A machine-learned model estimated all of the following values to approximate the stated functional; they are not calculations or measurements. Some random noise has been added.

The estimated DFT-HSE06 functional places the binding energy (positive if they attract) (between neutral defects) for the Si_W–F_i center in 2H-tungsten disulfide at 1.30 eV.
Our estimated DFT-HSE06 estimate of the E_bind (neutral defects, positive = bound) for a complex of Be substituting for Ge and Se substituting for O (BeGe–SeO) in rutile GeO2 (#136) is 3.2 eV.
The estimated DFT-HSE06 number for the binding energy of the complex (neutral pair from neutral constituents, positive = bound) of C on O's site next to W on Hf's site in HfZrO4 (Pc, an ordered alloy) is 1.7 eV.
The entry for the tantalum–niobium complex (Ta_{i}–Nb_{i}) in cubic cadmium telluride records the estimated DFT-HSE06 binding energy (positive if they attract) (between neutral defects) as 3.2 eV.
Method: estimated DFT-HSE06; property: association energy (energy cost of separating the pair) for neutral pair from neutral constituents; structure: Te on O's site next to interstitial S in InGaZnO4 (P2/m, an ordered alloy); value: -0.1 eV.
Within the estimated DFT-HSE06 approximation, the E<sub>b</sub> (neutral pair from neutral constituents, energy released on pairing) for Br replacing As adjacent to the Li interstitial in zinc blende aluminium arsenide (F-43m) takes the value 0.31 eV.
Modelling a vacancy of O next to H on O's site in rutile GeO2 (P42/mnm) with estimated DFT-HSE06, one finds that the complex binding energy (neutral defects, > 0 is attractive) is 0.0 eV.
